ML-r²SCAN, quasi-harmonic to first order gives tantalum pentoxide in C2/c, No. 15 a mean linear thermal expansion at 300 K by r2SCAN of 3 10⁻⁶/K. ML-r²SCAN gives AuBe2GaSe4 in I-42m a mean linear thermal expansion at 300 K of 9 ppm/K. ML-r²SCAN, quasi-harmonic to first order gives Al3CeGa7Li3 in P31m, No. 157 a mean linear thermal expansion at 300 K by r2SCAN of 18 10⁻⁶/K. ML-r²SCAN, quasi-harmonic to first order predicts that Ag6MgO4 in P4_2/nmc, No. 137 has a mean linear thermal expansion at 300 K by r2SCAN of 8 10⁻⁶/K. ML-r²SCAN, quasi-harmonic to first order gives C5Cs in C2/c, No. 15 a mean linear thermal expansion at 300 K by r2SCAN of 16 10⁻⁶/K. ML-r²SCAN predicts that GeNaSe5Sr5 in P2, No. 3 has a mean linear thermal expansion at 300 K of 16 ppm/K. ML-r²SCAN gives AsInSn3 in Pmn2_1, No. 31 a mean linear thermal expansion at 300 K of 7 ppm/K. ML-r²SCAN, quasi-harmonic to first order gives As6MoTi4V15 in Pmn2_1, No. 31 a mean linear thermal expansion at 300 K by r2SCAN of 8 10⁻⁶/K. ML-r²SCAN, quasi-harmonic to first order predicts that NiTe2 in Pbcn has a mean linear thermal expansion at 300 K by r2SCAN of 13 10⁻⁶/K. ML-r²SCAN, quasi-harmonic to first order predicts that Mn6Al5Si6 in Pmm2 has a mean linear thermal expansion at 300 K by r2SCAN of 10 10⁻⁶/K. ML-r²SCAN, quasi-harmonic to first order gives Fe4GeSn2Te in R-3m, No. 166 a mean linear thermal expansion at 300 K by r2SCAN of 17 10⁻⁶/K. ML-r²SCAN predicts that Rh6Si4Zr in P-6m2, No. 187 has a mean linear thermal expansion at 300 K of 8 ppm/K. ML-r²SCAN, quasi-harmonic to first order predicts that FeHfNaO4 in Pmc2_1, No. 26 has a mean linear thermal expansion at 300 K by r2SCAN of 11 10⁻⁶/K. ML-r²SCAN, quasi-harmonic to first order predicts that Ce3O18Pa2Pu2Sc2 in P2_1/c, No. 14 has a mean linear thermal expansion at 300 K by r2SCAN of 8 10⁻⁶/K. ML-r²SCAN, quasi-harmonic to first order predicts that Ga3Mg13Pd14Sb7 in P-62m, No. 189 has a mean linear thermal expansion at 300 K by r2SCAN of 16 10⁻⁶/K. ML-r²SCAN, quasi-harmonic to first order gives thorium monocarbide in Fm-3m, No. 225 a mean linear thermal expansion at 300 K by r2SCAN of 9 10⁻⁶/K. ML-r²SCAN, quasi-harmonic to first order predicts that Au3Fe in I4/mmm, No. 139 has a mean linear thermal expansion at 300 K by r2SCAN of 18 10⁻⁶/K. ML-r²SCAN, quasi-harmonic to first order predicts that La2Nd2LuHfO12 in P42/mnm has a mean linear thermal expansion at 300 K by r2SCAN of 7 10⁻⁶/K. ML-r²SCAN, quasi-harmonic to first order gives Be2Ge3O8 in P4_332, No. 212 a mean linear thermal expansion at 300 K by r2SCAN of 5 10⁻⁶/K. ML-r²SCAN, quasi-harmonic to first order gives Ca2Sc2B2O9 in Pmm2 a mean linear thermal expansion at 300 K by r2SCAN of 6 10⁻⁶/K. ML-r²SCAN gives C5Ir11La2Mo9 in Cmmm, No. 65 a mean linear thermal expansion at 300 K of 6 ppm/K. ML-r²SCAN, quasi-harmonic to first order gives SrNdAl3O7 in Cmm2 a mean linear thermal expansion at 300 K by r2SCAN of 7 10⁻⁶/K. ML-r²SCAN, quasi-harmonic to first order gives ZnSnP2 in I-42d a mean linear thermal expansion at 300 K by r2SCAN of 6 10⁻⁶/K. ML-r²SCAN, quasi-harmonic to first order predicts that CdGa4In5 in P4/mmm, No. 123 has a mean linear thermal expansion at 300 K by r2SCAN of 25 10⁻⁶/K. ML-r²SCAN+U gives Ni37Os2O40 in P1 a mean linear thermal expansion at 300 K of 9 ppm/K. ML-r²SCAN, quasi-harmonic to first order gives GeIr3 in Pm-3m, No. 221 a mean linear thermal expansion at 300 K by r2SCAN of 9 10⁻⁶/K. ML-r²SCAN, quasi-harmonic to first order predicts that Mg3Sc7Ge2N8 in P31m has a mean linear thermal expansion at 300 K by r2SCAN of 9 10⁻⁶/K. ML-r²SCAN, quasi-harmonic to first order predicts that BN5Sn3 in P-31m, No. 162 has a mean linear thermal expansion at 300 K by r2SCAN of 5 10⁻⁶/K. ML-r²SCAN gives AsTe2 in C2 a mean linear thermal expansion at 300 K of 19 ppm/K. ML-r²SCAN, quasi-harmonic to first order gives CaTa2O6 in Pnma a mean linear thermal expansion at 300 K by r2SCAN of 8 10⁻⁶/K. ML-r²SCAN, quasi-harmonic to first order predicts that AsGaSi2 in I-42d, No. 122 has a mean linear thermal expansion at 300 K by r2SCAN of 5 10⁻⁶/K. ML-r²SCAN, quasi-harmonic to first order predicts that TlTaO4 in P-3c1 has a mean linear thermal expansion at 300 K by r2SCAN of 6 10⁻⁶/K.